Estimated by a model fitted to DFT

## 4H-SiC, I on the C sublattice as a nearest neighbour of interstitial N
ML-HSE06 results
pair binding energy at total charge 0: 1.11 eV

## wurtzite GaN, Cu_Ga-H_i pair
ML-estimated HSE06 results
energy released by the reaction Cu_Ga(-1) + H_i(+1) → Cu_Ga–H_i(0): 1.49 eV